Predictions of a model fitted to DFT for known or invented materials (not calculations).

With ML-r2SCAN meta-GGA, we obtain for CaRhAg2Si4 (Amm2) an rms band velocity at the Fermi level of 7.2 ×10⁵ m/s.
With ML-r2SCAN meta-GGA, we obtain for Sc6As3P2S (No. 12) an rms band velocity at the Fermi level of 7.1 ×10⁵ m/s.
With ML-r2SCAN meta-GGA, we obtain for Sc6As3P2Al (No. 12) an rms band velocity at the Fermi level of 4.8 ×10⁵ m/s.
With ML-r2SCAN meta-GGA, we obtain for Pt13Sn6Ni9Cu2Sc (No. 164) an rms band velocity at the Fermi level of 3.5 ×10⁵ m/s.
With ML-r2SCAN meta-GGA, we obtain for GaIr5Sc6 (No. 71) an rms band velocity at the Fermi level of 4.6 ×10⁵ m/s.
With ML-r2SCAN meta-GGA, we obtain for Pd3ZnTi12 (No. 127) an rms band velocity at the Fermi level of 1.7 ×10⁵ m/s.
With ML-r2SCAN meta-GGA, we obtain for NiGaZnPrSr (No. 121) an rms band velocity at the Fermi level of 3.6 ×10⁵ m/s.
With ML-r2SCAN meta-GGA, we obtain for Sn2Pd8Mg (No. 71) an rms band velocity at the Fermi level of 6.9 ×10⁵ m/s.
Calculations on InGa2Rh2 (No. 164) with ML-r2SCAN meta-GGA yield an rms band velocity at the Fermi level of 6.6 ×10⁵ m/s.
With ML-r2SCAN meta-GGA, we obtain for Co4CrIn (No. 164) an rms band velocity at the Fermi level of 2.6 ×10⁵ m/s.
With ML-r2SCAN meta-GGA, we obtain for CoAlLa2 (No. 225) an rms band velocity at the Fermi level of 4.0 ×10⁵ m/s.
Calculations on AlZn2CoLa (No. 123) with ML-r2SCAN meta-GGA yield an rms band velocity at the Fermi level of 4.2 ×10⁵ m/s.
With ML-r2SCAN meta-GGA, we obtain for Co14Mn3Y6Si8Ge9 (No. 8) an rms band velocity at the Fermi level of 2.2 ×10⁵ m/s.
Calculations on AgCa4Te5 (I4/mmm) with ML-r2SCAN+rVV10 yield an rms band velocity at the Fermi level of 5.2 ×10⁵ m/s.
With ML-r2SCAN+rVV10, we obtain for AuY4S3 (No. 166) an rms band velocity at the Fermi level of 4.1 ×10⁵ m/s.
Calculations on Y9Sc5Sn6Sb6C4 (Cmmm) with ML-r2SCAN+rVV10 yield an rms band velocity at the Fermi level of 4.0 ×10⁵ m/s.